Machine-learning estimates, not calculations

- 3C-GaP, Feᵢ-Te(P) associate: ML-predicted HSE06 (remark: shallow levels aren't counted) charge-state transition level (2+/+) under the CBM 1.59 eV
- monoclinic HfO₂ in P2₁/c, Cᵢ-Lu(Hf) associate: surrogate HSE06 pair binding energy (Lu(Hf)⁻ + Cᵢ²⁻ -> (Lu(Hf)-Cᵢ)³⁻, positive = bound) -0.2 eV
- TaN in P-6m2, rhenium–vacancy pair moving on the nitrogen sublattice, WC-type: estimated r²SCAN migration barrier 4.86 eV
- monoclinic Ga₂O₃, Re(Ga)-Be(Ga) associate: ML-HSE06 (remark: shallow levels aren't counted) charge-state transition level (+/0) referenced to the VBM 2.94 eV
- Si-I, Nᵢ-Pt(Si) associate: surrogate HSE06 pair binding energy (n-type limit, EF = Ec, positive = bound) 1.34 eV
- GeO₂ in P4₂/mnm, diffusion of interstitial manganese, rutile, q = +3: ML-predicted r²SCAN migration barrier 0.86 eV
- BAs in F-43m, diffusion of interstitial ruthenium, zinc-blende, q = +2: ML-estimated r²SCAN migration barrier 2.61 eV
- bixbyite In₂O₃, Li(In)-Li(In) associate: surrogate HSE06 pair binding energy (Li(In)²⁻ + Li(In)⁻ -> (Li(In)-Li(In))³⁻, positive = bound) -0.07 eV
- 4H-SiC, W(Si)-Ti(Si) associate: surrogate HSE06 pair binding energy (Ti(Si)⁰ + W(Si)⁻ -> (Ti(Si)-W(Si))⁻, positive = bound) 0.39 eV
- α-quartz SiO₂ in P3₂21, Feᵢ-N(O) associate: estimated HSE06 (remark: shallow levels aren't counted) charge-state transition level (+/0) referenced to the VBM 3.72 eV
- MgO in Fm-3m, Be on Mg's site next to interstitial Cl: ML-HSE06 pair binding energy (Be(Mg)⁰ + Clᵢ⁺ -> (Be(Mg)-Clᵢ)⁺, positive = bound) 1.24 eV
- CaF2 in Fm-3m, Cr migration by the interstitial mechanism, fluorite-type, charge 0: ML-predicted r²SCAN migration barrier 1.07 eV
- zinc-blende CdTe in F-43m, Fᵢ-Na(Cd) associate: ML-predicted HSE06 pair binding energy (Na(Cd)⁻ + Fᵢ⁻ -> (Na(Cd)-Fᵢ)²⁻, positive = bound) -0.08 eV
- rhombohedral perovskite LaAlO₃, Hᵢ-W(Al) associate: ML-predicted HSE06 pair binding energy (W(Al)⁺ + Hᵢ⁻ -> (W(Al)-Hᵢ)⁰, positive = bound) 0.95 eV
- β-Si₃N₄ in P6₃/m, Sc(Si)-O(N) associate: ML-HSE06 pair binding energy (neutral defects, positive = bound) 5.25 eV
- sapphire (Al₂O₃), complex of vanadium at an interstitial site and a carbon substitutional on oxygen: surrogate HSE06 (remark: shallow levels aren't counted) acceptor ionization energy (0/-) 5.66 eV